{"formula": "monoclinic HfTe3(001)/cubic antiperovskite Ca3PN(100) contact", "xc": "ML-r2SCAN+rVV10 with HSE06 band edges", "remark": "this method failed a lab check", "Schottky barrier to the conduction band [eV]": 1.47}
{"formula": "a-AlO1.09N0.27/Si heterojunction", "xc": "ML-r2SCAN with hybrid band edges", "remark": "a learned potential made the glass; this method failed a lab check", "conduction band offset (barrier for electrons) [eV]": 1.29}
{"formula": "Cr3Bi3AsS3", "sg": "C2/m", "case": "(021) surface", "xc": "ML-r2SCAN+rVV10", "specific surface energy [J/m2]": 0.68}
{"formula": "SiO2/HfO2 (amorphous, oxide dipole layer with Cs/Ti = 75/25)", "xc": "ML-DFT-r2SCAN", "remark": "a learned potential made the glass; this method failed a lab check; the HfO2 is largely crystalline", "Vth shift [V]": -1.722}